Cd4P2O9 (Pmma, orthorhombic) / ML-r2SCAN / estimated electronic band gap: 2.35 eV
Ca2HgSb2 (Ibca, orthorhombic) / ML-r2SCAN+rVV10 / estimated electronic band gap: 0.07 eV